Estimated by a model fitted to DFT

Formula  Space group  System  Theory  Remark  Result
wurtzite AlN  -  S-Y pair (S_{N}–Y_{Al})  ML-HSE06  shallow levels aren't counted  acceptor level (-/0) above Ev 5.6 eV
4H-SiC  -  Ga-Sb pair (Ga_{Si}–Sb_{C})  ML-estimated HSE06  shallow levels aren't counted  double donor level (+/2+) above Ev 0.13 eV
o-HfO₂  Pca2₁  Nb-Te pair (Nb_{Hf}–Te_{O})  ML-predicted HSE06  -  binding energy (positive means attraction) for neutral defects 0.76 eV
alpha-Al₂O₃  R3̄c  F-O pair (F_{O}–Oᵢ)  ML-predicted HSE06  shallow levels aren't counted  double donor level (+/2+) above Ev 0.74 eV
bixbyite In₂O₃  Ia3̄  Mo-H pair (Mo_{In}–Hᵢ)  surrogate HSE06  -  binding energy (positive means attraction) for Mo_{In}• + Hᵢ• + e⁻ → (Mo_{In}–Hᵢ)• -0.28 eV
sinoite (Si₂N₂O)  -  F-Ni pair (F_{O}–Niᵢ)  ML-estimated HSE06  -  binding energy (positive means attraction) for F_{O}• + Niᵢ• → (F_{O}–Niᵢ)•• -0.93 eV
wurtzite GaN  -  B-Fe pair (B_{Ga}–Feᵢ)  surrogate HSE06  shallow levels aren't counted  triple donor level (2+/3+) above Ev 0.2 eV
LaAlO3  R-3c  Au migration by the interstitial mechanism, rhombohedral, charge +1  ML-predicted r²SCAN  -  migration barrier 1.15 eV
diamond cubic Si  Fd-3m  interstitial F next to interstitial vanadium (V, which isn't a vacancy)  surrogate HSE06  -  binding energy (positive means attraction) for EF = Ev + Eg/2 0.94 eV
zinc blende InP  -  Be-Sb pair (Be_{In}–Sb_{In})  surrogate HSE06  -  binding energy (positive means attraction) for Be_{In}′ + Sb_{In}• → (Be_{In}–Sb_{In})× 0.34 eV
c-BN  -  Sc-Be pair (Sc_{B}–Beᵢ)  ML-predicted HSE06  -  binding energy (positive means attraction) for Sc_{B}× + Beᵢ× → (Sc_{B}–Beᵢ)× 0.91 eV
zinc blende GaAs  -  Cl-Cr pair (Cl_{As}–Crᵢ)  surrogate HSE06  -  binding energy (positive means attraction) for Cl_{As}•• + Crᵢ• → (Cl_{As}–Crᵢ)••• -0.44 eV